A fitted model's guesses.

compound & space group & functional & conduction-band effective mass [mₑ] \\
\hline
C12H16ClAl5O2W & P-1 & ML-r2SCAN+rVV10 & 7.3 \\